ML estimates:

ML-r2SCAN+rVV10 gives a hexagonal YSi2(10-11)/Ca2ZnN2(001) junction (remark: this method failed a lab check) a work per unit area to separate the interface into two free surfaces of 1.0 J m⁻².

ML-r2SCAN+rVV10 gives C2/m In2Ge2O7(110) on Fm-3m TiN(100) (remark: this method failed a lab check) a work per unit area to separate the interface into two free surfaces of 1.7 J m⁻².

ML-r2SCAN+rVV10 predicts that Fm-3m SrTe(100) on Fm-3m Na2O(111) (remark: this method failed a lab check) has a work per unit area to separate the interface into two free surfaces of 0.3 J m⁻².

ML-r2SCAN+rVV10 predicts that Fm-3m LuS(100) on I-42d CuInTe2(001) (remark: this method failed a lab check) has a work per unit area to separate the interface into two free surfaces of 1.3 J m⁻².